Fe3Pt (space group P4/mmm, tetragonal), (100) surface plane / ML-DFT-r2SCAN / surface energy 2.3 J/m2